Rough figures, taken from calculations and perturbed at random

{"formula": "zinc-blende GaP", "sg": "F-43m", "case": "one N atom in place of a host P atom and N substituting for P side by side", "xc": "approximate HSE06", "remark": "at or just beyond a band edge in HSE06", "ε(-1/-2) measured down from the conduction band edge [eV]": 0.06}
{"formula": "monoclinic HfO2", "sg": "P21/c", "case": "La on Hf's site next to interstitial Li", "xc": "approximate HSE06", "remark": "some electrons of La_Hf–Li_i(-2) may be the host's own; some electrons of Li_i(-1) may be the host's own", "binding energy (positive if they attract) (Fermi level at the conduction band's bottom) [eV]": 0.42}
{"formula": "β-Ga2O3", "case": "nearest-neighbour configuration of substitutional Li on the Ga site and a single Zr atom replacing Ga", "xc": "approximate HSE06", "binding energy (positive if they attract) (Li_Ga(-1) + Zr_Ga(+1) → Li_Ga–Zr_Ga(0)) [eV]": 0.93}
{"formula": "zircon, ZrSiO4", "case": "vacancy of O next to interstitial H", "xc": "approximate HSE06", "remark": "the atom fills the vacancy", "thermodynamic charge transition level (+1/-1) from the valence band [eV]": 5.26}
{"formula": "wurtzite GaN", "case": "B-on-Ga substitution adjacent to substitutional O on the N site", "xc": "approximate HSE06", "charge-neutral pair binding energy [eV]": 0.4}
{"formula": "4H-SiC", "case": "B on Si's site next to Be on Si's site", "xc": "approximate HSE06", "thermodynamic 0/-1 level above the valence band [eV]": 0.26}
{"formula": "germanium", "case": "Se_Ge–V_Ge complex with charge -2", "xc": "approximate r2SCAN", "rate-limiting migration barrier (in all three dimensions) [eV]": 1.12}
{"formula": "hexagonal La2O3", "case": "Sr_La-V_La pair", "xc": "approximate HSE06", "remark": "the host may rearrange around Sr_La–v_La(0); the host may rearrange around v_La(0)", "binding energy (positive if they attract) (between neutral defects) [eV]": 1.64}
{"formula": "Y2O3", "case": "+2 state of W in interstitial configuration, bixbyite, unpaired electrons: 2", "xc": "approximate r2SCAN", "energy barrier for diffusion (excluding formation) (in all three dimensions) [eV]": 2.58}
{"formula": "silicon", "case": "nearest-neighbor pair of an extra, interstitial H atom and Pt substituting for Si", "xc": "approximate HSE06", "charge-neutral pair binding energy [eV]": 1.98}
{"formula": "GeO2", "case": "interstitial Zr atoms carrying total charge +4, α-quartz", "xc": "approximate r2SCAN", "migration barrier (along [0 0 1]) [eV]": 0.9}
{"formula": "AlN", "case": "B in interstitial configuration in the -1 charge state, wurtzite, unpaired electrons: 2", "xc": "approximate r2SCAN", "remark": "If the spin changes on the way, to 0 unpaired electrons, the barrier in r2SCAN could be as low as 0.70 eV; In HSE06 the form with 0 unpaired electrons is 0.08 eV lower, and its own barrier is 0.64 eV", "migration enthalpy (within the (0 0 1) plane) [eV]": 1.77}
{"formula": "bixbyite In2O3", "case": "nearest-neighbour configuration of substitutional N on the O site and substitutional C on the O site", "xc": "approximate HSE06", "E_B (neutral) [eV]": 3.15}
{"formula": "alpha-quartz SiO2", "sg": "P3221", "case": "complex of a single S atom replacing O and a vacancy left by a missing O atom at nearest-neighbour separation", "xc": "approximate HSE06", "binding energy (Fermi level at mid-gap) [eV]": 0.31}
{"formula": "SrTiO3", "case": "F in interstitial configuration with charge -1, tetragonal", "xc": "approximate r2SCAN", "migration barrier (within the (1 1 0) plane) [eV]": 0.93}
{"formula": "YOF", "case": "Pt_i with charge 0, rhombohedral", "xc": "approximate r2SCAN", "long-range migration barrier (within the (0 0 1) plane) [eV]": 1.67}